These calculated values have been blurred a little, so none is exact

The N_{O}-Ca_{Al} associate in alpha-aluminum(III) oxide [#167] was studied in approximate DFT-HSE06, where its (-1/0) charge transition level below the CBM equals 5.67 eV. The Nᵢ-Hᵢ associate in monoclinic hafnium(IV) oxide [#14] was studied in approximate DFT-HSE06 (remark: H_i–N_i can rearrange into a lower defect), where its (0/+2) charge transition level below the CBM equals 3.33 eV.